Values estimated by a neural network for real and hypothetical materials (not simulated directly).

Crystal & Space group & Method & Electronic polarizability [Å³ per formula unit] \\
\hline
Ba$_{2}$NH & Fd$\bar{3}$m & ML-hybrid DFT (HSE06) & 14.3 \\